Machine-learning estimates, not calculations

ML-estimated r²SCAN+rVV10 run on film of cubic LaPd3(100) on orthorhombic Sr2Sn(001) (remark: this method failed a lab check: work of separation) finished: work of separation = 2.2 J/m^2
ML-estimated r²SCAN+rVV10 run on film of SiO2(101) [I-42d] on cubic BeS(110) finished: work of separation = 1.8 J/m^2
ML-estimated r²SCAN+rVV10 run on film of body-centered cubic Na(110) on MgAgAs-type HoAuSn(110) (remark: this method failed a lab check: work of separation) finished: work of separation = 1.2 J/m^2
ML-estimated r²SCAN+rVV10 run on film of hexagonal MnSb(10-10) on rhombohedral KPrS2(10-14) (remark: this method failed a lab check: work of separation) finished: work of separation = 0.4 J/m^2